All results below come from a machine-learned surrogate that estimates what the named method would give; none is a calculation or measurement. Some random noise has been added.

The value we adopt for the estimated r2SCAN dopant segregation energy (best interface site relative to the semiconductor interior, negative if the interface is preferred) of the TiPt3 (relaxed from COD 1539263)/Si(001) interface with In on the Si sublattice (remark: an idealized interface) is about -1.00 eV.
The estimated r2SCAN+rVV10 prediction for the relaxed interfacial work of separation of Ga2O3(010) (β-gallia structure) coated with Au(001), with a sheet density of 4.4e14 F atoms per cm² at the boundary (remark: this method failed a lab check: a work of adhesion's change between two substrates) is about 1.82 J/m2.
The predicted neutral-pair binding energy (positive when the pair is more stable than its separate neutral parts) for the first-neighbour pair formed by the P_In substitutional defect and the As vacancy in InGaAs2 (P-4m2), using estimated HSE06, is 1.3 eV.
For the defect-pair binding energy (all species neutral, positive for attraction) for the nearest-neighbour configuration of the Nb-on-Si substitution and interstitial Pt in SiGe, the estimated HSE06 value is 2.46 eV.
The estimated r2SCAN result for the segregation energy (best interface site versus semiconductor bulk, negative values favour pile-up) of one Hf atom in an interstitial position at the junction of Ta2C and Ge(111) (remark: an idealized interface) is about -2.5 eV.
Within the estimated r2SCAN+rVV10 approximation, the relaxed film-substrate work of separation for TaN-ended tungsten carbide-type TaN(10-11) coated with Bi(0001), with 3.0e14 B atoms per square centimetre at the boundary (remark: this method has passed no lab check, and failed one on pairs that react) takes the value 1.01 J/m².
The estimated r2SCAN prediction for the impurity-modified work of separation of V2C(110) (ζ-Fe2N structure) coated with Ag(001), with 5.5 atoms of F per square nanometre at the boundary (remark: not checked against measurements) is 0.68 J/m2.
The work of separation (relaxed separated slabs minus the joined interface, per unit area, with the impurity on its preferred side) for a film of Cu3Au(111) on rutile-type IrO2(101) with O at an areal density of 9.2 nm^-2 at the interface (remark: not checked against measurements), according to estimated r2SCAN, is 1.6 J/m2.
The estimated HSE06 data give the neutral-state binding energy for a single B atom replacing Ge adjacent to Co substituting for Ge in Ge as 0.1 eV.
Within estimated r2SCAN, the relaxed film-substrate work of separation for an interface holding Al impurities at 8.3e14 cm⁻² between V(110) and La2SiO5(-101) (X1 oxyorthosilicate structure) (remark: not checked against measurements) comes to 1.0 J/m2.
Evaluating the pair binding energy for the 1NN complex of H at a site normally held by Ge with Sr on the Ge sublattice in Ge (Fd-3m) (remark: all defects neutral) with estimated HSE06 gives about 2.8 eV.
If you need the interstitial trapping energy for an interstitial Ag atom added to the vacancy-dopant cluster C2V in Si (Fd-3m) (remark: all defects neutral), estimated HSE06 gives about 4.4 eV.
If you need the separation energy per unit area (after relaxation, impurity kept on the side that minimizes the energy) for a layer of Pb(001) on a substrate of rock salt-type TaN(110) with 1.00 ML of H sandwiched between them (remark: this method has passed no lab check, and failed one on pairs that react), estimated r2SCAN+rVV10 gives about 0.38 J/m2.
Within the estimated r2SCAN approximation, the relaxed interfacial work of separation for a film of In(101) on rutile-type MgF2(110) with a sheet density of 7.1e14 S atoms per cm² at the interface (remark: not checked against measurements) takes the value 0.59 J/m².
The entry for the Pb(001)/WSi2(110) (molybdenum disilicide structure) boundary decorated with 11.3 atoms of Cl per square nanometre (remark: this method has passed no lab check, and failed one on pairs that react) records the estimated r2SCAN+rVV10 interfacial work of separation as 1.1 J/m².
The interstitial detachment energy (cost of moving the added interstitial far from the cluster, all species neutral) obtained with estimated HSE06 for a vacancy with three Sb on neighbouring lattice sites in germanium after capturing an interstitial B atom is 3.65 eV.
